- H16C19N2OF2 [P-1]: ML-r2SCAN+rVV10 (remark: without LO-TO splitting) highest zone-center phonon frequency 3350 cm⁻¹
- In2Br3Cl [P-3m1]: ML-r2SCAN+U+rVV10 (remark: without LO-TO splitting) highest zone-center phonon frequency 243 cm⁻¹
- Cs2Al2P2HCl [P63mc]: ML-DFT (r2SCAN) (remark: without LO-TO splitting) highest zone-center phonon frequency 1188 cm⁻¹
- V3YIr2O9 [P63/mmc]: ML-DFT (r2SCAN) (remark: without LO-TO splitting) highest zone-center phonon frequency 747 cm⁻¹
- Zr3SiO8 [Pmma]: ML-DFT (r2SCAN) (remark: without LO-TO splitting) highest zone-center phonon frequency 880 cm⁻¹
- BeSiO3 [Cc]: ML-DFT (r2SCAN) (remark: without LO-TO splitting) highest zone-center phonon frequency 1144 cm⁻¹
- C3H5N9O4 [P21/m]: ML-DFT (r2SCAN) (remark: without LO-TO splitting) highest zone-center phonon frequency 3265 cm⁻¹
- Sr2OS [Pmmn]: ML-DFT (r2SCAN) (remark: without LO-TO splitting) highest zone-center phonon frequency 408 cm⁻¹
- Ba2Cd2LaSbO [I4mm]: ML-r2SCAN+rVV10 (remark: without LO-TO splitting) highest zone-center phonon frequency 279 cm⁻¹
- GdScGeO4 [P4/mmm]: ML-r2SCANh (remark: without LO-TO splitting) highest zone-center phonon frequency 685 cm⁻¹
- Ag2HgGeTe2S2 [C2]: ML-r2SCAN+rVV10 (remark: without LO-TO splitting) highest zone-center phonon frequency 360 cm⁻¹
- Sr3NdF9 [P4mm]: ML-DFT (r2SCAN) (remark: without LO-TO splitting) highest zone-center phonon frequency 412 cm⁻¹
- HfTa [Cmmm]: ML-DFT (r2SCAN) (remark: without LO-TO splitting) highest zone-center phonon frequency 160 cm⁻¹
- RaCa7W8O32 [P-4]: ML-DFT (r2SCAN) (remark: without LO-TO splitting) highest zone-center phonon frequency 944 cm⁻¹
- SrAl2O4 (strontium aluminate) [Ama2]: ML-DFT (r2SCAN) (remark: without LO-TO splitting) highest zone-center phonon frequency 921 cm⁻¹
- Ba4CeBeOsO9 [P-1]: ML-r2SCANh (remark: without LO-TO splitting) highest zone-center phonon frequency 849 cm⁻¹
- Mg2TiZn3Si9O24 [R3]: ML-r2SCANh (remark: without LO-TO splitting) highest zone-center phonon frequency 1166 cm⁻¹
- Ti2Zn2FeP2S7O5 [P-1]: ML-r2SCAN+U (remark: without LO-TO splitting) highest zone-center phonon frequency 983 cm⁻¹
- CrAsO4 (chromium(III) arsenate) [Cmcm]: ML-PBEsol+U (remark: without LO-TO splitting) highest zone-center phonon frequency 916 cm⁻¹
- Ba8Ta14WTcO48 [P312]: ML-DFT (r2SCAN) (remark: without LO-TO splitting) highest zone-center phonon frequency 840 cm⁻¹
- Cs2Y2UTe6 [P-1]: ML-r2SCAN+rVV10 (remark: without LO-TO splitting) highest zone-center phonon frequency 173 cm⁻¹
- Tl2MgB4O10 [P21/c]: ML-DFT (r2SCAN) (remark: without LO-TO splitting) highest zone-center phonon frequency 1246 cm⁻¹
- Cs5BiO4 [C2/m]: ML-r2SCAN+rVV10 (remark: without LO-TO splitting) highest zone-center phonon frequency 518 cm⁻¹
- KZnTe3 [R-3]: ML-r2SCANh (remark: without LO-TO splitting) highest zone-center phonon frequency 198 cm⁻¹
- LaMoGe [I4/mmm]: ML-DFT (r2SCAN) (remark: without LO-TO splitting) highest zone-center phonon frequency 229 cm⁻¹
- Sc3GaSeS [Pmmn]: ML-DFT (r2SCAN) (remark: without LO-TO splitting) highest zone-center phonon frequency 329 cm⁻¹
- LuDyO3 [Pnma]: ML-r2SCAN+rVV10 (remark: without LO-TO splitting) highest zone-center phonon frequency 654 cm⁻¹
- LuNi2 [Fd-3m]: ML-DFT (r2SCAN) (remark: without LO-TO splitting) highest zone-center phonon frequency 271 cm⁻¹
- Mg2Ti3O8 [P-1]: ML-r2SCAN+U (remark: without LO-TO splitting) highest zone-center phonon frequency 749 cm⁻¹
- Cs5GdMo4O16 [I41/a]: ML-DFT (r2SCAN) (remark: without LO-TO splitting) highest zone-center phonon frequency 945 cm⁻¹
- Sr5Ge3F22 [P21212]: ML-DFT (r2SCAN) (remark: without LO-TO splitting) highest zone-center phonon frequency 659 cm⁻¹
- Co2Cu9IrPd4 [P1]: ML-DFT (r2SCAN) (remark: without LO-TO splitting) highest zone-center phonon frequency 266 cm⁻¹